Ni₁₆Ir₁₅AuGe₇Si₂₄As (P1), (0 0 1) surface by ML-r2SCAN meta-GGA -> r2SCAN E_ad(NH₃) -1.18 eV
NaBaO₃ (Pm3̄m), (1 1 0) surface by ML-RPBE -> energy of nitrogen adsorption with the revised Perdew–Burke–Ernzerhof (RPBE) functional 1.19 eV
Ni₃Ru₃Ti₄S₂ (P4̄m2), (0 0 1) surface by ML-RPBE -> energy of oxygen adsorption with the revised Perdew–Burke–Ernzerhof (RPBE) functional 0.83 eV
SrLaB₁₂ (P4/mmm), (1 1 0) surface by ML-r2SCAN meta-GGA -> r²SCAN ΔE_ads(Cl) -2.64 eV